# ML estimates for possibly hypothetical materials

Task: estimate the ML-r²SCAN+rVV10 result for Tl3BiS3 (#11).
Answer: modulus of elasticity in shear 11.2 GPa

Q: What does ML-DFT (r2SCAN) give for Mg4ZnCd11SnTe18 (#156)?
A: The r2SCAN-calculated ε_inf is 7.41.